Machine-learning estimates for possibly hypothetical materials (not calculations).

S vacancy in Ca2HfS4 (Cmmm) was studied in ML-DD-RSH-CAM (remark: further charges may be stable), where its acceptor ionization energy (-1/0) equals 3.42 eV.

Within ML-HSE06, an In substitutional on Sn in orthorhombic ordered AgSn0.5Ge0.5S2 (Pmn2_1, no. 31) (remark: further charges may be stable) is found to have an acceptor ionization energy (-1/0) of 0.97 eV.

Within ML-HSE06, H at an interstitial site in triclinic BaSi7P10 (P1, no. 1) (remark: further charges may be stable) is found to have an acceptor ionization energy (-1/0) of 1.42 eV.

Within ML-r²SCAN with HSE06 band edges, a Li substitutional on Ca in triclinic CaAl2Si2O8 (CAS2) (P-1, no. 2) (remark: further charges may be stable) is found to have an acceptor ionization energy (-1/0) of 1.76 eV.

A Li substitutional on Zn in tetragonal Ba5Ti4Zn5Si6N20 (I-4, no. 82) was studied in ML-HSE06 (remark: further charges may be stable), where its acceptor ionization energy (-1/0) equals 0.48 eV.

Within ML-HSE06, Sr on Al's site in SrAl2O4 (P21/m) (remark: further charges may be stable) is found to have an acceptor ionization energy (-1/0) of 0.99 eV.

Se on N's site in AlN (Fm-3m) was studied in ML-r²SCAN with HSE06 band edges (remark: further charges may be stable), where its acceptor ionization energy (-1/0) equals 5.58 eV.

Within ML-HSE06, Te vacancy in As2TeS2 (Cmc21) (remark: further charges may be stable) is found to have an acceptor ionization energy (-1/0) of 0.89 eV.